Estimates for ideal, clean interfaces

According to ML-r2SCAN+rVV10, a trigonal MgBr2(0001)/rhombohedral Sr2NI(10-14) stack has a work of separation of 0.3 J/m².
According to ML-r2SCAN+rVV10, WB(110) covered by Hf(0001) (remark: this method has passed no lab check, and failed one on pairs that react) has a work of separation of 4.8 J/m².
At the ML-r2SCAN+rVV10 level, a cubic Fe(110)/tetragonal Ti4O5(001) stack shows a work of separation of 3.4 J/m².
According to ML-r2SCAN+rVV10, P4/mmm TiAl(110) on P63/mmc InGaO3(0001) (remark: this method failed a lab check: work of separation) has a work of separation of 2.5 J/m².